Surrogate-model predictions

formula  symmetry  system  theory  remark  result
diamond-cubic Ge  Fd-3m  N on Ge's site next to Pt on Ge's site  ML-estimated HSE06 hybrid DFT  -  binding energy (positive if they attract) (between neutral defects) 1.25 eV
Cu2O  Pn-3m  As migration by the interstitial mechanism, cuprite, charge +1  estimated HSE06 hybrid DFT  -  migration barrier 0.69 eV
tungstenite (tungsten disulfide)  P63/mmc  W vacancy neighboring a Zn-for-W substitution (V_W–Zn_W)  ML-estimated HSE06 hybrid DFT  shallow levels aren't counted  transition level above valence band (-2/-3) 1.23 eV
zinc-blende gallium arsenide  -  Na at an interstitial site neighboring a Mn-for-Ga substitution (Na_i–Mn_Ga)  ML-HSE06 hybrid DFT  -  binding energy (positive if they attract) (between neutral defects) 1.47 eV
fluorite-type calcium fluoride  Fm-3m  diffusion of the S_F-V_F complex, net charge 0  ML-predicted HSE06 hybrid DFT  -  migration barrier 1.73 eV
wurtzite beryllium oxide  P63mc  diffusion of the Y_Be-V_Be complex, singly negative  ML-r2SCAN meta-GGA  -  migration barrier 2.47 eV
theta-alumina  C2/m  C at an interstitial site neighboring a Hf-for-Al substitution (C_i–Hf_Al)  ML-predicted HSE06 hybrid DFT  -  binding energy (positive if they attract) (Fermi level at the conduction band's bottom) 0.93 eV
monoclinic hafnium oxide  -  Li at an interstitial site neighboring a Se-for-O substitution (Li_i–Se_O)  ML-predicted HSE06 hybrid DFT  -  binding energy (positive if they attract) (Se_O(+4) + Li_i(+1) → Se_O–Li_i(+5)) -0.5 eV
cubic gallium antimonide  -  Na at an interstitial site neighboring a Mg-for-Ga substitution (Na_i–Mg_Ga)  ML-predicted HSE06 hybrid DFT  -  binding energy (positive if they attract) (Mg_Ga(-1) + Na_i(+1) → Mg_Ga–Na_i(0)) 0.33 eV
diamond cubic Si  Fd-3m  interstitial Cr next to interstitial Mn  surrogate HSE06 hybrid DFT  -  binding energy (positive if they attract) (Cr_i(+1) + Mn_i(0) → Cr_i–Mn_i(+1)) 0.94 eV
4H-silicon carbide  -  vanadium-for-C substitution neighboring an Al-for-Si substitution  ML-predicted HSE06 hybrid DFT  shallow levels aren't counted  transition level above valence band (+1/0) 0.97 eV
rutile SnO2  P42/mnm  Br on O's site next to La on Sn's site  ML-estimated HSE06 hybrid DFT  -  binding energy (positive if they attract) (Br_O(+1) + La_Sn(0) → Br_O–La_Sn(+1)) 0.81 eV
bixbyite yttrium oxide  Ia-3  diffusion of the B_Y-V_Y complex, triply negative  surrogate r2SCAN meta-GGA  -  migration barrier 2.16 eV
zinc-blende CdTe  F-43m  Br on Te's site next to interstitial Li  ML-HSE06 hybrid DFT  shallow levels aren't counted  transition level below conduction band (+2/0) 0.1 eV
cubic indium phosphide  F-43m  Cu at an interstitial site neighboring a Zn-for-In substitution (Cu_i–Zn_In)  ML-HSE06 hybrid DFT  -  binding energy (positive if they attract) (Zn_In(-1) + Cu_i(+1) → Zn_In–Cu_i(0)) 0.52 eV
molybdenite (molybdenum disulfide)  P63/mmc  C at an interstitial site neighboring a Ge-for-Mo substitution (C_i–Ge_Mo)  estimated HSE06 hybrid DFT  -  binding energy (positive if they attract) (between neutral defects) 2.95 eV
beta-silicon nitride  -  Be at an interstitial site neighboring a Re-for-Si substitution (Be_i–Re_Si)  ML-estimated HSE06 hybrid DFT  shallow levels aren't counted  transition level above valence band (+1/0) 3.36 eV
ceria (CeO2)  Fm-3m  Ni at an interstitial site neighboring an I-for-O substitution (Ni_i–I_O)  ML-HSE06 hybrid DFT  shallow levels aren't counted  transition level above valence band (+5/+3) 0.73 eV
c-boron arsenide  -  Si-for-As substitution neighboring a Cd-for-B substitution (Si_As–Cd_B)  ML-estimated HSE06 hybrid DFT  -  binding energy (positive if they attract) (Fermi level at the valence band's top) 0.96 eV
rhombohedral perovskite lanthanum aluminate  -  N-for-O substitution neighboring a Fe-for-Al substitution (N_O–Fe_Al)  surrogate HSE06 hybrid DFT  -  binding energy (positive if they attract) (Fe_Al(0) + N_O(0) → Fe_Al–N_O(0)) 0.44 eV
InGaZnO4  P2/m  Be on Ga's site next to Nb on In's site, an ordered alloy  ML-predicted HSE06 hybrid DFT  -  binding energy (positive if they attract) (Be_Ga(-1) + Nb_In(+2) → Be_Ga–Nb_In(+1)) 0.72 eV
GaN  P63mc  O migration by the interstitial mechanism, wurtzite, charge -2  surrogate r2SCAN meta-GGA  -  migration barrier 1.74 eV
zircon-type hafnium silicate  -  Si vacancy neighboring a Be-for-Hf substitution (V_Si–Be_Hf)  ML-HSE06 hybrid DFT  shallow levels aren't counted  transition level above valence band (0/-1) 1.66 eV
La2O3  P-3m1  Nb migration by the interstitial mechanism, hexagonal, charge +2  estimated r2SCAN meta-GGA  -  migration barrier 1.74 eV